ML-DFT (r2SCAN) gives amorphous SiO2/HfO2 with a mixed-oxide dipole layer (50% Rb, 50% Y) (remark: a learned potential made the glass; this method failed a lab check; the HfO2 is largely crystalline) a threshold shift of -1.264 V. ML-DFT (r2SCAN) predicts that amorphous SiO2/HfO2 with a mixed-oxide dipole layer (50% Na, 50% Mg) (remark: a learned potential made the glass; this method failed a lab check; the HfO2 is largely crystalline) has a threshold shift of -1.061 V. ML-DFT (r2SCAN) gives amorphous SiO2/HfO2 with a mixed-oxide dipole layer (75% Nb, 25% In) (remark: a learned potential made the glass; this method failed a lab check; the HfO2 is largely crystalline) a threshold shift of -0.177 V. ML-DFT (r2SCAN) gives amorphous SiO2/HfO2 with a mixed-oxide dipole layer (50% Pa, 50% Hf, 3.6×10¹⁴ cations/cm²) (remark: a learned potential made the glass; this method failed a lab check; the HfO2 is largely crystalline) a threshold shift of -0.147 V. ML-DFT (r2SCAN) gives amorphous SiO2/HfO2 with a mixed-oxide dipole layer (75% Ce, 25% Pm) (remark: a learned potential made the glass; this method failed a lab check; the HfO2 is largely crystalline) a threshold shift of -0.488 V. ML-DFT (r2SCAN) gives amorphous SiO2/HfO2 with a mixed-oxide dipole layer (75% Ca, 25% Mo) (remark: a learned potential made the glass; this method failed a lab check; the HfO2 is largely crystalline) a threshold shift of -0.673 V. ML-DFT (r2SCAN) gives amorphous SiO2/HfO2 with a mixed-oxide dipole layer (50% Nb, 50% Te) (remark: a learned potential made the glass; this method failed a lab check; the HfO2 is largely crystalline) a threshold shift of -0.635 V. ML-DFT (r2SCAN) predicts that amorphous SiO2/HfO2 with an oxide layer of Sc (remark: a learned potential made the glass; this method failed a lab check; the HfO2 is largely crystalline) has a threshold shift of -0.118 V. ML-DFT (r2SCAN) predicts that amorphous SiO2/HfO2 with a mixed-oxide dipole layer (75% Ag, 25% Po) (remark: a learned potential made the glass; this method failed a lab check; the HfO2 is largely crystalline) has a threshold shift of -0.921 V. ML-DFT (r2SCAN) gives amorphous SiO2/HfO2 with a mixed-oxide dipole layer (75% Al, 25% Li) (remark: a learned potential made the glass; this method failed a lab check; the HfO2 is largely crystalline) a threshold shift of -0.293 V. ML-DFT (r2SCAN) gives amorphous SiO2/HfO2 with a mixed-oxide dipole layer (75% C, 25% Pr) (remark: a learned potential made the glass; this method failed a lab check; the HfO2 is largely crystalline) a threshold shift of -0.618 V. ML-DFT (r2SCAN) predicts that amorphous SiO2/HfO2 with a mixed-oxide dipole layer (75% Dy, 25% Ta) (remark: a learned potential made the glass; this method failed a lab check; the HfO2 is largely crystalline) has a threshold shift of -0.268 V.